Output of a DFT surrogate for possibly hypothetical materials.

According to ML-r2SCAN+rVV10 with HSE06 band edges, Te vacancy in Dy4Te3S4 [C2/m] (in the growth that favours it most) (remark: further charges may be stable) has a midgap formation energy of 0.67 eV.

According to an ML model of the study of a defect (r2SCAN, against HSE06's band edges), Sc on Hf's site in Hf2(CN2)N2 [P-3m1] (remark: further charges may be stable) has an E_f(defect) at EF = (EV + EC)/2 for the most favorable chemical potentials of 0.69 eV.

According to an ML model of the study of a defect (r2SCAN, against HSE06's band edges, with one trapped carrier's self-interaction removed), interstitial H in MgO2 [I4/mmm] (remark: further charges may be stable) has an E_f(defect) at EF = (EV + EC)/2 for the most favorable chemical potentials of 0.70 eV.

At the ML-r2SCAN with HSE06 band edges level, interstitial O in CaLaMgTaO6 [Pc] (in the growth that favours it most) (remark: further charges may be stable) shows a midgap formation energy of 2.26 eV.

At the ML-r2SCAN with HSE06 band edges level, Co on La's site in LaSiBO5 [P31] (in the growth that favours it most) (remark: further charges may be stable) shows a midgap formation energy of 1.33 eV.

According to ML-r2SCAN+rVV10 with HSE06 band edges, Zn_Be in cubic beryllium zinc telluride Be₇ZnTe₈ [F4̄3m] (Δμ at the growth limit of lowest defect ΔHf) (remark: further charges may be stable) has a midgap formation energy of 0.01 eV.

At the ML-r2SCAN with HSE06 band edges level, Hgᵢ in tetragonal sodium mercury phosphide NaHgP [P4/nmm] (Δμ at the growth limit of lowest defect ΔHf) (remark: further charges may be stable) shows a midgap formation energy of 1.64 eV.

At the ML-r2SCAN with HSE06 band edges level, Vac_Al in rhombohedral Al₂CaTe₃S [R3m] (Δμ at the growth limit of lowest defect ΔHf) (remark: further charges may be stable) shows a midgap formation energy of 1.54 eV.

At the ML-r2SCAN with HSE06 band edges level, N_O in hexagonal Sc₂O₂S [P6₃/mmc] (Δμ at the growth limit of lowest defect ΔHf) (remark: further charges may be stable) shows a midgap formation energy of 0.70 eV.

At the ML-r2SCAN with HSE06 band edges level, S_P in orthorhombic Al₄CdP₄S [Pnma] (Δμ at the growth limit of lowest defect ΔHf) (remark: further charges may be stable) shows a midgap formation energy of 0.10 eV.

According to ML-r2SCAN+rVV10 with HSE06 band edges, Nb_Mo in orthorhombic tungsten molybdenum sulfide WMoS₄ [Cmm2] (Δμ at the growth limit of lowest defect ΔHf) (remark: further charges may be stable) has a midgap formation energy of -0.44 eV.

At the ML model of the study of a defect (r2SCAN+rVV10, against HSE06's band edges) level, Hᵢ in monoclinic rubidium bismuth oxide Rb₃BiO [Cm] (remark: further charges may be stable) shows an E_f(defect) at EF = (EV + EC)/2 for the most favorable chemical potentials of 0.97 eV.

At the ML-r2SCAN with HSE06 band edges level, S vacancy in LiCu2NbS4 [I-4] (in the growth that favours it most) (remark: further charges may be stable) shows a midgap formation energy of 3.18 eV.

According to an ML model of the study of a defect (r2SCAN+rVV10, against HSE06's band edges), O on As's site in BiAsTe3 [P21/m] (remark: further charges may be stable) has an E_f(defect) at EF = (EV + EC)/2 for the most favorable chemical potentials of 1.22 eV.

According to ML-r2SCAN with HSE06 band edges, interstitial H in CaGaO(BO3) [Ccc2] (in the growth that favours it most) (remark: further charges may be stable) has a midgap formation energy of 0.68 eV.

According to ML-r2SCAN with HSE06 band edges, Nb_W in monoclinic silver indium tungsten oxide AgInW₂O₈ [P2/c] (Δμ at the growth limit of lowest defect ΔHf) (remark: further charges may be stable) has a midgap formation energy of 0.71 eV.

According to ML-r2SCAN+rVV10 with HSE06 band edges, Se_Y in monoclinic strontium yttrium bismuth selenide Sr₂YBiSe₅ [Cm] (Δμ at the growth limit of lowest defect ΔHf) (remark: further charges may be stable) has a midgap formation energy of 1.30 eV.

According to ML-r2SCAN+rVV10 with HSE06 band edges, Fe_Mg in tetragonal silver magnesium indium telluride AgMg₂InTe₄ [I4̄2m] (Δμ at the growth limit of lowest defect ΔHf) (remark: further charges may be stable) has a midgap formation energy of 0.44 eV.

At the ML-r2SCAN with HSE06 band edges level, Se on In's site in Ag2InBSe4 [I-4] (in the growth that favours it most) (remark: further charges may be stable) shows a midgap formation energy of 1.28 eV.

According to ML-r2SCAN with HSE06 band edges, Oᵢ in orthorhombic calcium tantalum oxide Ca₂Ta₂O₇ [Cmcm] (Δμ at the growth limit of lowest defect ΔHf) (remark: further charges may be stable) has a midgap formation energy of 1.87 eV.

At the ML-r2SCAN with HSE06 band edges level, Pb on Bi's site in BiScCl6 [R3] (in the growth that favours it most) (remark: further charges may be stable) shows a midgap formation energy of 0.05 eV.

At the ML model of the study of a defect (r2SCAN, against HSE06's band edges) level, N_O in orthorhombic magnesium titanium oxide MgTiO₃ [Pnma] (remark: further charges may be stable) shows an E_f(defect) at EF = (EV + EC)/2 for the most favorable chemical potentials of 2.23 eV.

According to ML-r2SCAN with HSE06 band edges, Pr_Tb in hexagonal CuTb₃SiSe₇ [P6₃] (Δμ at the growth limit of lowest defect ΔHf) (remark: further charges may be stable) has a midgap formation energy of -0.01 eV.

According to ML-r2SCAN with HSE06 band edges, Au_Si in tetragonal SnCd₂SiP₄ [I4̄] (Δμ at the growth limit of lowest defect ΔHf) (remark: further charges may be stable) has a midgap formation energy of 2.00 eV.

According to an ML model of the study of a defect (r2SCAN, against HSE06's band edges), samarium at the silver position in Ag2SiP2 [I-42d, tetragonal] (remark: further charges may be stable) has an E_f(defect) at EF = (EV + EC)/2 for the most favorable chemical potentials of 2.65 eV.

At the ML-r2SCAN with HSE06 band edges level, Pᵢ in tetragonal Ta₉PO₂₅ [I4̄] (Δμ at the growth limit of lowest defect ΔHf) (remark: further charges may be stable) shows a midgap formation energy of -1.51 eV.

According to ML-r2SCAN with HSE06 band edges, Al_Si in monoclinic SiTe₂O₆ [P2₁/c] (Δμ at the growth limit of lowest defect ΔHf) (remark: further charges may be stable) has a midgap formation energy of -0.12 eV.

At the ML-r2SCAN with HSE06 band edges level, interstitial O in Na2Li9Be11NbO18 [R32] (in the growth that favours it most) (remark: further charges may be stable) shows a midgap formation energy of 1.33 eV.

At the ML-r2SCAN+rVV10 with HSE06 band edges level, Li_In in tetragonal lithium indium gallium telluride Li₂InGaTe₄ [I4̄] (Δμ at the growth limit of lowest defect ΔHf) (remark: further charges may be stable) shows a midgap formation energy of 0.86 eV.

According to ML-r2SCAN with HSE06 band edges, Nᵢ in monoclinic zinc vanadium nitride Zn₂VN₃ [C2/c] (Δμ at the growth limit of lowest defect ΔHf) (remark: further charges may be stable) has a midgap formation energy of 3.18 eV.

At the ML-r2SCAN with HSE06 band edges level, N on Se's site in SiCuPdSe3 [P212121] (in the growth that favours it most) (remark: further charges may be stable) shows a midgap formation energy of 2.73 eV.

According to ML-r2SCAN with HSE06 band edges, Ca on La's site in La2O2(SO4) [C2/c] (in the growth that favours it most) (remark: further charges may be stable) has a midgap formation energy of -0.56 eV.